# Surrogate-model predictions (not calculations)

[ML-r2SCAN] SrMn2RhO6 in P21/c: effective mass of a hole (m*_h) = 3.6 m_0